A fitted model's guesses for real and hypothetical materials (not simulated directly)

YPtAuZn (F-43m), neutral Zn vacancy, Zn-rich by ML-r²SCAN -> E_f 0.85 eV
GeVTe6 (C2), neutral v(V), in the vanadium-rich limit by ML-r²SCAN+rVV10 -> E_f 2.84 eV